Formula & Space group & Case & Method & Remark & Result \\
\hline
Fm-3m NiSi2(111) on P-4m2 Ga2AsP(001) [zincblende (100)] & - & - & ML-r2SCAN+rVV10 with HSE06 band edges & this method failed a lab check & Schottky barrier Φ$_n$ 1.1 eV \\
(12$\bar{3}$2) rhombohedral Ir1 O6 Sc1 Sr3 surface & R$\bar{3}$c, rhombohedral & from the bulk band edges & ML-hybrid DFT (HSE06) & - & IP 4.2 eV \\
interface of YLuO$_3$ with K$_{0.5}$Na$_{0.5}$Ta$_{0.5}$Nb$_{0.5}$O$_3$ on a (001) YLuO$_3$ substrate & - & - & an ML model of a dielectric-dependent hybrid with spin–orbit coupling & this method failed a lab check & ΔE$_v$ (YLuO$_3$ relative to K$_{0.5}$Na$_{0.5}$Ta$_{0.5}$Nb$_{0.5}$O$_3$) 0.2 eV \\
germanium covered by a-Al$_{0.5}$Hf$_{0.5}$O$_{1.27}$N$_{0.32}$ & - & - & ML-r2SCAN with hybrid band edges & a learned potential made the glass; this method failed a lab check & electron barrier height 2.4 eV \\
largely disordered ZnLa gate on a-ZrO$_2$, interfacial oxygen 7 nm⁻² & - & - & ML-DFT (r2SCAN) & a learned potential made the glass; this method failed a lab check & effective work function 3.5 eV \\
tetragonal germanium dioxide (100)/dysprosium oxide (110) stack & - & - & ML-r2SCAN+rVV10 with HSE06 band edges & 4f levels left out & ΔE$_v$ (GeO$_2$ relative to Dy$_2$O$_3$) -1.3 eV \\
a-C$_{51}$H$_{49}$ (ρ = 2.229 g/cm³) & - & - & ML-r2SCAN+rVV10 & a learned potential made the glass & ΔE$_f$ 0.2 eV atom⁻¹ \\
a-Zn$_{0.91}$Te$_{0.09}$O$_{0.727}$N$_{0.242}$ & - & - & ML-r2SCAN+rVV10 & a learned potential made the glass & ΔE$_f$ -1.2 eV atom⁻¹ \\
(0001) rhombohedral Rb2 Rh3 S2 surface & R$\bar{3}$m, rhombohedral & - & an ML model of the study of adsorption in HSE06 (starting from r2SCAN's structures) & - & F adsorption energy (HSE06) -0.8 eV \\
Ca(111) on Si-ended Mo5Si3(110) (W5Si3 structure) & - & - & ML-r2SCAN+rVV10 & this method failed a lab check & interfacial work of separation 2.2 J/m^2 \\
B5C3N & P63mc & (21-30) surface, from the bulk band edges & ML-DFT (r2SCAN) & - & IP 4.9 eV \\
interface between MgEr and O-terminated diamond(111) & - & - & ML-r2SCAN with HSE06 band edges & this method failed a lab check; 4f levels left out & Schottky barrier Φ$_n$ 4.2 eV \\